Learned estimates of DFT results for real and hypothetical materials (not simulated directly)

Task: estimate the ML-HSE06 result for BaMgS2 (space group R-3m).
Answer: electronic permittivity 4.88

Task: estimate the ML-r2SCAN result for Sm2AlRhO6 (space group Fm-3m).
Answer: hole mass 2.51 m_e

Task: estimate the ML-r²SCAN+rVV10 result for the BiPbCs4As (0 0 1) surface (space group P21/m).
Answer: ionization potential 1.94 eV

Q: What does an ML model of a dielectric-dependent hybrid + SOC give for the Pb0.5Sr0.5TiO3/LaY0.5Al0.5O3 heterojunction, strained to SrSn0.25Ti0.75O3 (001) (remark: this method failed a lab check)?
A: The hole barrier from the first layer into the second is 1.16 eV.

Q: What does ML-r²SCAN+rVV10 with HSE06 band edges give for a ZrO2(111) (Fm-3m)/MgGeAs2(101) (I-42d) stack?
A: The valence offset (film less substrate) is -3.35 eV.

Q: What does ML-r²SCAN+U and HSE06 give for SnCoNiO5 (space group P-1)?
A: The static dielectric constant is 14.0.

Q: What does ML-r²SCAN with HSE06's shift give for a-GaAsSe (atomic ratio Ga:As:Se = 10:35:55) (remark: a learned potential made the glass; this method failed a lab check)?
A: The estimated Tauc gap is 1.46 eV.

Task: estimate the ML model of the study of adsorption in HSE06 (starting from r²SCAN+D4's structures) result for the Hf5CSn3 (10-10) surface (space group P63/mcm).
Answer: adsorption energy of CO by HSE06 -2.24 eV

Q: What does ML-r2SCAN give for the Ba3Zr4P2Pb9Se22 (0 3 1) surface (space group Amm2)?
A: The surface energy is 0.32 J/m2.

Q: What does ML-r²SCAN+rVV10 give for a-Hf17.5Al6.2Si5.5Ti5.2O65.6 (remark: a learned potential made the glass)?
A: The density is 6.55 g/cm³.

Q: What does ML-r²SCAN+D3 give for a-GeS (atomic ratio Ge:S = 34:66) (remark: a learned potential made the glass)?
A: The formation energy is -0.27 eV/atom.

Q: What does ML-r2SCAN give for Mg7Be8GaSe16 (space group P1)?
A: The electronic permittivity by r2SCAN is 5.43.